Approximate values from a learned model (not simulated directly).

formula; space group; system; functional; remark; result
hexagonal Zn18NbW17O36; P-6m2, #187; -; ML-r2SCAN meta-GGA; -; ΔEf -1.52 eV/atom
Cd3GeO5; P4/nmm; F on O's site; ML-HSE06 hybrid DFT; further charges may be stable; (0/1+) charge transition level above the VBM 2.15 eV